Surrogate-model predictions

Task: estimate the estimated r2SCAN+rVV10 result for Fm-3m YP(100) on Fm-3m GdSb(100).
Answer: work of separation 1.12 J m⁻²

Task: estimate the estimated r2SCAN+rVV10 result for the MgB2(10-11)/Ni3P(100) interface.
Answer: work of separation 3 J m⁻²

Task: estimate the estimated r2SCAN+rVV10 result for Fd-3m LaRh2(100) on Fm-3m YSe(100).
Answer: work of separation 2.03 J m⁻²

Q: What does estimated r2SCAN+rVV10 give for the TiTe2(0001)/CrI3(0001) interface (remark: this method failed a lab check: work of separation)?
A: The work of separation is 0.22 J m⁻².

Task: estimate the estimated r2SCAN+rVV10 result for Ir(111) in contact with rock salt-structured ZrN(110) (remark: this method has passed no lab check, and failed one on pairs that react).
Answer: work of separation 3.93 J m⁻²

Task: estimate the estimated r2SCAN+rVV10 result for P63/mmc Hf3Al3C5(0001) on Pm-3m MgPd(111).
Answer: work of separation 3 J m⁻²

Task: estimate the estimated r2SCAN+rVV10 result for the Zr3GeO8(101)/Ag2GeS3(100) interface.
Answer: work of separation 0.75 J m⁻²

Task: estimate the estimated r2SCAN+rVV10 result for P63/mmc Be(10-10) on Pnma PdGe(111).
Answer: work of separation 2.82 J m⁻²

Q: What does estimated r2SCAN+rVV10 give for the ZnSe(111)A/Ge(111) interface?
A: The work of separation is 1.04 J m⁻².

Task: estimate the estimated r2SCAN+rVV10 result for P-6m2 MoC(10-10) on Pbcn FeAl3Si2(001).
Answer: work of separation 3.47 J m⁻²

Task: estimate the estimated r2SCAN+rVV10 result for the YAg(111)/Cr3C(010) interface.
Answer: work of separation 3.61 J m⁻²

Task: estimate the estimated r2SCAN+rVV10 result for P-3m1 Ni2In3(0001) on P-3m1 CaMg2N2(0001) (remark: this method failed a lab check: work of separation).
Answer: work of separation 1 J m⁻²

Q: What does estimated r2SCAN+rVV10 give for the TiN(100)/Na2S(110) interface (remark: this method failed a lab check: work of separation)?
A: The work of separation is 0.49 J m⁻².

Task: estimate the estimated r2SCAN+rVV10 result for the LaPb3(100)/BAs(110) interface (remark: this method failed a lab check: work of separation).
Answer: work of separation 1.31 J m⁻²

Task: estimate the estimated r2SCAN+rVV10 result for the YCu5(0001)/Ti6O(0001) interface.
Answer: work of separation 4.21 J m⁻²

Q: What does estimated r2SCAN+rVV10 give for the Cr(110)/Zr5Al3C(10-11) interface?
A: The work of separation is 3 J m⁻².

Q: What does estimated r2SCAN+rVV10 give for the LaRu2(100)/Cr3C2(001) interface?
A: The work of separation is 4.02 J m⁻².

Task: estimate the estimated r2SCAN+rVV10 result for the Nb3Te(111)/Nb2GaC(0001) interface.
Answer: work of separation 3.93 J m⁻²

Task: estimate the estimated r2SCAN+rVV10 result for the TiN(100)/RuSe2(100) interface (remark: this method failed a lab check: work of separation).
Answer: work of separation 1.29 J m⁻²

Q: What does estimated r2SCAN+rVV10 give for the Fe3Si(110)/Rb2Se(110) interface (remark: this method failed a lab check: work of separation)?
A: The work of separation is 0.94 J m⁻².

Task: estimate the estimated r2SCAN+rVV10 result for the Ta(111)/MgAg(110) interface.
Answer: work of separation 2.84 J m⁻²

Q: What does estimated r2SCAN+rVV10 give for Sc(0001) in contact with Ti-terminated 312 MAX-structured Ti3SiC2(0001) (remark: this method has passed no lab check, and failed one on pairs that react)?
A: The work of separation is 3.12 J m⁻².

Q: What does estimated r2SCAN+rVV10 give for the VB2(10-11)/Na2Se(111) interface (remark: this method failed a lab check: work of separation)?
A: The work of separation is 0.59 J m⁻².

Q: What does estimated r2SCAN+rVV10 give for Pm-3m Ca3PN(110) on P212121 ZnO2H2(001)?
A: The work of separation is 0.98 J m⁻².

Task: estimate the estimated r2SCAN+rVV10 result for the Ti(10-11)/NbGa3(112) interface.
Answer: work of separation 3.74 J m⁻²

Q: What does estimated r2SCAN+rVV10 give for the Cu(100)/ZrSi(010) interface?
A: The work of separation is 2.93 J m⁻².

Q: What does estimated r2SCAN+rVV10 give for the Nb3Al2C(110)/GaAs(110) interface (remark: this method failed a lab check: work of separation)?
A: The work of separation is 2 J m⁻².

Q: What does estimated r2SCAN+rVV10 give for Pm-3m TbHg(111) on Im-3m W(110)?
A: The work of separation is 3.35 J m⁻².

Q: What does estimated r2SCAN+rVV10 give for the Zr5Si3(0001)/LaCu2(10-11) interface?
A: The work of separation is 2.58 J m⁻².

Q: What does estimated r2SCAN+rVV10 give for P-3m1 Co2AlSi2(01-11) on P63/mmc Pt2Si3(0001)?
A: The work of separation is 2.65 J m⁻².

Q: What does estimated r2SCAN+rVV10 give for the Pd(100)/Fe3C(110) interface?
A: The work of separation is 4.11 J m⁻².

Task: estimate the estimated r2SCAN+rVV10 result for Imm2 Cu2GeTe3(010) on Pm-3m ScAl3(110).
Answer: work of separation 1.68 J m⁻²